Surrogate-model predictions

L12 NbRh3(100)/trigonal silicon ditelluride (0001) junction | estimated r2SCAN+rVV10 | work of separation: 2.81 J/m²
palmierite-type strontium orthovanadate (0001)/perovskite gadolinium scandate (110) junction | estimated r2SCAN+rVV10 | work of separation: 1.36 J/m²
silica(100) [P41212]/half-Heusler LiAlGe(110) junction | estimated r2SCAN+rVV10 | work of separation: 2.28 J/m²
Pm-3m LuMg(110) on Fm-3m Cu(111) | estimated r2SCAN+rVV10 | work of separation: 3.04 J/m²
cubic SrPd2(110)/tetragonal MnIr(112) junction | estimated r2SCAN+rVV10 | work of separation: 3.52 J/m²
trigonal boron oxide (01-11)/hexagonal boron nitride (0001) junction | estimated r2SCAN+rVV10 | work of separation: 0.3 J/m²
P213 PtAl(111) on R-3m RbDyO2(0001) | estimated r2SCAN+rVV10 (remark: this method failed a lab check: work of separation) | work of separation: 0.63 J/m²
cubic hafnium dodecaboride (111)/zinc-blende zinc telluride (110) junction | estimated r2SCAN+rVV10 (remark: this method failed a lab check: work of separation) | work of separation: 1.22 J/m²
rhombohedral RbHoSe2(0001)/α-GaGeTe(0001) junction | estimated r2SCAN+rVV10 | work of separation: 0.23 J/m²
P-6m2 TaN(10-10) on I4/mmm XeF2(101) | estimated r2SCAN+rVV10 (remark: this method failed a lab check: work of separation) | work of separation: 1.4 J/m²
R-3m Sr3V2O8(01-12) on P21 HfZrO4(001) [ferroelectric hafnia (100)] | estimated r2SCAN+rVV10 | work of separation: 1.14 J/m²
monoclinic tantalum ditelluride (20-1)/trigonal AgScSe2(10-10) junction | estimated r2SCAN+rVV10 (remark: this method failed a lab check: work of separation) | work of separation: 0.34 J/m²
tantalum nitride (11-20) [P-6m2]/monoclinic molybdenum dioxide (010) junction | estimated r2SCAN+rVV10 | work of separation: 2.62 J/m²
wurtzite-derived Zn2PN3(100)/monoclinic zirconium triselenide (001) junction | estimated r2SCAN+rVV10 | work of separation: 0.45 J/m²
orthorhombic Y3Ge4(001)/tantalum nitride (11-20) [P-6m2] junction | estimated r2SCAN+rVV10 | work of separation: 2.83 J/m²
P6/mmm AlB2(10-12) on F-43m ZrCoBi(100) | estimated r2SCAN+rVV10 (remark: this method failed a lab check: work of separation) | work of separation: 2.92 J/m²
orthorhombic diniobium carbide (100)/cubic barium sulfide (100) junction | estimated r2SCAN+rVV10 (remark: this method failed a lab check: work of separation) | work of separation: 1.25 J/m²
hcp thallium(10-11)/trigonal platinum disulfide (0001) junction | estimated r2SCAN+rVV10 (remark: this method failed a lab check: work of separation) | work of separation: 0.64 J/m²
tetragonal tantalum phosphide (001)/cubic Nb3Pt(110) junction | estimated r2SCAN+rVV10 | work of separation: 4.87 J/m²
titanium nitride (001)/valentinite-type antimony trioxide (100) interface | estimated r2SCAN+rVV10 (remark: this method failed a lab check: a work of adhesion's change between two substrates) | work of separation: 0.43 J/m²
R-3m PdCoO2(0001) on I4/mmm Bi2O2Se(101) | estimated r2SCAN+rVV10 (remark: this method failed a lab check: work of separation) | work of separation: 2.25 J/m²
P-3m1 TiSe2(0001) on Pbam Y4C5(100) | estimated r2SCAN+rVV10 | work of separation: 1.66 J/m²
rhombohedral molybdenum disulfide (0001)/hexagonal tungsten diselenide (0001) junction | estimated r2SCAN+rVV10 | work of separation: 0.37 J/m²
Ce(111) on Al-ended AlB2(0001) (aluminium diboride structure) | estimated r2SCAN+rVV10 (remark: this method has passed no lab check, and failed one on pairs that react) | work of separation: 2.4 J/m²
cubic cobalt disilicide (111)/rhombohedral Zr3O(0001) junction | estimated r2SCAN+rVV10 | work of separation: 4.12 J/m²
cubic scandium trialuminide (110)/hexagonal Mn5Ge3(10-10) junction | estimated r2SCAN+rVV10 | work of separation: 2.56 J/m²
cubic lanthanum monotelluride (100)/CdSb-type zinc monoarsenide (100) junction | estimated r2SCAN+rVV10 (remark: this method failed a lab check: work of separation) | work of separation: 1.14 J/m²
hexagonal tungsten carbide (10-10)/trirutile zinc antimonate (100) junction | estimated r2SCAN+rVV10 (remark: this method failed a lab check: work of separation) | work of separation: 1.83 J/m²
R-3m GeSb2Te4(0001) on Fm-3m PbF2(111) | estimated r2SCAN+rVV10 | work of separation: 0.34 J/m²
CuZn(110)/β-YF3-type yttrium fluoride (111) interface | estimated r2SCAN+rVV10 (remark: this method failed a lab check: a work of adhesion's change between two substrates) | work of separation: 0.46 J/m²
orthorhombic SrSi6N8(100)/tetragonal Ag2BaGeS4(001) junction | estimated r2SCAN+rVV10 | work of separation: 1.34 J/m²
tetragonal Hf3Si2(110)/cubic ScPtSb(110) junction | estimated r2SCAN+rVV10 (remark: this method failed a lab check: work of separation) | work of separation: 3.04 J/m²